Machine-learning estimates (not first-principles results).

With ML-r²SCAN, we obtain for Al2MoCl2 (I4/mmm) a highest magnetic moment on any atom of 0.58 μ_B.